Approximate values: calculated results with some random noise added.

In approximate DFT-HSE06, the association energy for neutral defects (isolated defects minus complex) associated with the Ge vacancy adjacent to Si-site As (VGe–AsSi) in zinc-blende Si0.5Ge0.5 (F-43m, atomically ordered alloy) (remark: As_Si–v_Ge(0) can rearrange into a lower defect; v_Ge(0) can rearrange into a lower defect) is about 1.65 eV.
For F on O's site next to N on O's site in HfZrO4 (Pc, an ordered alloy), we find the approximate DFT-HSE06 (4+/2+) CTL below the CBM to be 3.84 eV.
Next is the AlAs1−xSbx (x = 0.5625)/InxGa1−xAs (x = 0.6875) heterojunction grown on InP(110), where approximate HSE06 + spin-orbit coupling puts the CBO (In0.6875Ga0.3125As relative to AlAs0.4375Sb0.5625) at about -1.23 eV.
The approximate DFT-r2SCAN number for the migration energy along [0 0 1] of Cu_{i} diffusion in rutile O2Ti (+1 charge state) is 0.4 eV.
The table lists the approximate DFT-r2SCAN barrier to long-range migration in three dimensions for Sn migration by the interstitial mechanism in GaAs (F-43m, zinc-blende, charge +2) as about 0.55 eV.
Result for monolayer α-In2Se3 (tetrahedral In down) on Ti(0001) (remark: the sheet didn't stay whole), approximate r2SCAN+rVV10 level, work per unit area to rigidly separate the interface: 6.47 J/m2.
